Properties predicted by machine learning for possibly hypothetical materials (not simulated directly).

ML-r²SCAN run on Ca3YFe12Co6Os2 (#99) finished: bare plasma frequency ω_pl = 2.9 eV
ML-r²SCAN run on La8Ir4Pd (#12) finished: bare plasma frequency ω_pl = 2.3 eV
ML-r²SCAN run on InIrC2 (Cc) finished: bare plasma frequency ω_pl = 1.2 eV
ML-r²SCAN run on I2Cu2Zr (#127) finished: bare plasma frequency ω_pl = 1.8 eV
ML-r²SCAN run on Pd2SbTe (#187) finished: bare plasma frequency ω_pl = 5.7 eV
ML-r²SCAN run on La3Sr6Ir (#63) finished: bare plasma frequency ω_pl = 1.4 eV
ML-r²SCAN run on BaFeZnO (#121) finished: bare plasma frequency ω_pl = 2.0 eV
ML-r²SCAN+rVV10 run on La3Ir2Sb4 (C2/m) finished: bare plasma frequency ω_pl = 2.4 eV
ML-r²SCAN run on CuAmOMn (#129) finished: bare plasma frequency ω_pl = 1.9 eV
ML-r²SCAN run on VFe4Pb (#216) finished: bare plasma frequency ω_pl = 3.1 eV
ML-r²SCAN run on Y11Ni4In9 (#65) finished: bare plasma frequency ω_pl = 2.7 eV
ML-r²SCAN run on SrPd4Ag2 (#25) finished: bare plasma frequency ω_pl = 3.6 eV
ML-r²SCAN run on Ru2AlBe (#123) finished: bare plasma frequency ω_pl = 7.5 eV
ML-r²SCAN run on Y3Ni (Cmcm) finished: bare plasma frequency ω_pl = 2.1 eV
ML-r²SCAN+U+rVV10 run on NaCo3Br8 (C2/m) finished: bare plasma frequency ω_pl = 1.2 eV
ML-r²SCAN run on Ta3Mn15MoRuRh3 (#86) finished: bare plasma frequency ω_pl = 1.8 eV